Within ML-RPBE, a (111)-oriented AlInY₄O surface (space group Cmcm) is found to have an adsorption energy of CO by RPBE of -1.84 eV.
The (121) surface of YAuS2 (space group Pnma) was studied in ML-RPBE, where its adsorption energy of H by RPBE equals 0.80 eV.
Within ML-r²SCAN, a (112̄0)-oriented TiMgO₃ surface (space group R3̄) is found to have an adsorption energy of H by r2SCAN of 0.37 eV.
Within an ML model of the study of adsorption in HSE06+D4 (starting from r²SCAN+rVV10's structures), the (30-1) surface of TaVFe2Sb2 (space group Pm) is found to have an adsorption energy of O by HSE06+D4 of -1.98 eV.
Within ML-RPBE, a (001)-oriented GaCu₃Pt₄ surface (space group I4/mmm) is found to have an adsorption energy of H by RPBE of -0.30 eV.
Within ML-r²SCAN, a (111)-oriented MgBa₂ surface (space group Fddd) is found to have an adsorption energy of CH3 by r2SCAN of 0.13 eV.
a (101̄)-oriented Ti₃Pd₂O₇ surface (space group P1̄) was studied in an ML model of the study of adsorption in HSE06+D4 (starting from r²SCAN+rVV10's structures), where its adsorption energy of CO by HSE06+D4 equals -1.35 eV.
Within an ML model of the study of adsorption in HSE06+D4 (starting from r²SCAN's structures), a (110)-oriented MnSc₂Sb surface (space group Fm3̄m) is found to have an adsorption energy of OH by HSE06+D4 of -2.48 eV.
a (100)-oriented GaNiCoMn surface (space group P4/nmm) was studied in ML-RPBE, where its adsorption energy of N by RPBE equals -0.71 eV.
Within an ML model of the study of adsorption in HSE06 (starting from r²SCAN+rVV10's structures), the (110) surface of AlAsSe3 (space group Cmc21) is found to have an adsorption energy of S by HSE06 of 0.70 eV.
a (201)-oriented Ga₂Pd₃Mg surface (space group P4/mmm) was studied in ML-BEEF-vdW, on RPBE's structures, where its adsorption energy of Cl by BEEF-vdW equals -1.26 eV.
Within ML-RPBE, the (001) surface of Pt2BiSbS2 (space group P21) is found to have an adsorption energy of O by RPBE of 1.66 eV.
Within an ML model of the study of adsorption in HSE06+D4 (starting from r²SCAN's structures), the (101) surface of Ca4C3 (space group C2/m) is found to have an adsorption energy of H by HSE06+D4 of -0.88 eV.
a (101̄)-oriented Ca₆Y₂AsAu₉ surface (space group P2₁) was studied in ML-RPBE, where its adsorption energy of N by RPBE equals 0.28 eV.
a (201)-oriented Hg₃AgPd₄ surface (space group P4/mmm) was studied in ML-r²SCAN, where its adsorption energy of F by r2SCAN equals 0.19 eV.
Within ML-r²SCAN, the (110) surface of Fe6AlGe (space group P4/mmm) is found to have an adsorption energy of HCOO by r2SCAN of -2.24 eV.
a (001)-oriented Sc₁₀Se₁₉ surface (space group P4₂/n) was studied in an ML model of the study of adsorption in HSE06 (starting from r²SCAN+rVV10's structures), where its adsorption energy of O by HSE06 equals 0.80 eV.
Within ML-RPBE, a (102̄)-oriented Bi₃SbSe₆ surface (space group P2₁/m) is found to have an adsorption energy of N by RPBE of 2.01 eV.
Within ML-RPBE, a (111)-oriented Mn₁₆SiB₁₅ surface (space group Amm2) is found to have an adsorption energy of OH by RPBE of -0.50 eV.
a (100)-oriented In₂ZnS₄ surface (space group I4̄) was studied in an ML model of the study of adsorption in HSE06+D4 (starting from r²SCAN+rVV10's structures), where its adsorption energy of H by HSE06+D4 equals 0.20 eV.
a (103)-oriented TiZr₂N surface (space group Immm) was studied in ML-RPBE, where its adsorption energy of N by RPBE equals -3.42 eV.
Within an ML model of the study of adsorption in HSE06 (starting from r²SCAN's structures), a (202̄1)-oriented Sn₃Fe₁₇Zn surface (space group P6̄m2) is found to have an adsorption energy of CO by HSE06 of -1.76 eV.
Within an ML model of the study of adsorption in HSE06 (starting from r²SCAN's structures), a (101)-oriented Ga₄Si₇Ge₄C surface (space group P4/nmm) is found to have an adsorption energy of CO by HSE06 of -0.90 eV.
a (101)-oriented AuCaSr surface (space group Pnma) was studied in an ML model of the study of adsorption in HSE06+D4 (starting from r²SCAN's structures), where its adsorption energy of S by HSE06+D4 equals -3.06 eV.
Within ML-RPBE, a (011)-oriented InNi₂CoC surface (space group P1̄) is found to have an adsorption energy of C by RPBE of 2.43 eV.
Within an ML model of the study of adsorption in HSE06+D4 (starting from r²SCAN's structures), the (10-10) surface of V4GaC3 (space group P63/mmc) is found to have an adsorption energy of S by HSE06+D4 of -2.07 eV.
The (110) surface of Co2PdGe (space group Fm-3m) was studied in ML-RPBE, where its adsorption energy of N by RPBE equals -0.16 eV.
Within an ML model of the study of adsorption in HSE06+D4 (starting from r²SCAN's structures), a (112̄)-oriented AlMn₃Si₅ surface (space group C2/c) is found to have an adsorption energy of F by HSE06+D4 of -1.46 eV.
Within ML-r²SCAN, a (120)-oriented InBaO surface (space group Pbcm) is found to have an adsorption energy of NH3 by r2SCAN of -0.74 eV.
a (101̄4)-oriented LaKO₂ surface (space group R3̄m) was studied in an ML model of the study of adsorption in HSE06 (starting from r²SCAN's structures), where its adsorption energy of H by HSE06 equals 0.70 eV.
Within ML-r²SCAN, a (110)-oriented SnYGe₂ surface (space group P4/mmm) is found to have an adsorption energy of CO by r2SCAN of -0.78 eV.
Within ML-r²SCAN, a (110)-oriented PtAl₂Sr surface (space group Cmcm) is found to have an adsorption energy of CO by r2SCAN of -1.19 eV.